Surrogate-model predictions

Crystal & Method & Remark & Result \\
\hline
interface between Pt(111) and Ti$_{2}$N(111) (anti-rutile structure) & estimated r²SCAN+rVV10 & this method has passed no lab check, and failed one on pairs that react & separation work 4.3 J/m2 \\
P-62m SrP(10-10) on Immm RbO(001) & estimated r²SCAN+rVV10 & - & ideal work of separation (W$_{sep}$) 0.2 J/m2 \\
Ti(0001) [P6$_{3}$/mmc] covered by YPd$_{3}$(111) [Pm-3m] & estimated r²SCAN+rVV10 & - & ideal work of separation (W$_{sep}$) 4.1 J/m2 \\
Fm-3m Th(110) on Fm-3m NiO(100) & estimated r²SCAN+rVV10 & this method failed a lab check: work of separation & ideal work of separation (W$_{sep}$) 1.1 J/m2 \\
NdTe(100) [Fm-3m] covered by Ho(0001) [P6$_{3}$/mmc] & estimated r²SCAN+rVV10 & - & ideal work of separation (W$_{sep}$) 1.7 J/m2 \\
InGaSb$_{2}$(100) [P-4m2] [zincblende (110)] covered by KBr(110) [Fm-3m] & estimated r²SCAN+rVV10 & - & ideal work of separation (W$_{sep}$) 0.5 J/m2 \\
TiPtGe(110) [F-43m] covered by SnF$_{3}$(100) [Fm-3m] & estimated r²SCAN+rVV10 & - & ideal work of separation (W$_{sep}$) 1.2 J/m2 \\
Pm-3n V3Sb(100) on Fm-3m LaTe(100) & estimated r²SCAN+rVV10 & - & ideal work of separation (W$_{sep}$) 1.6 J/m2 \\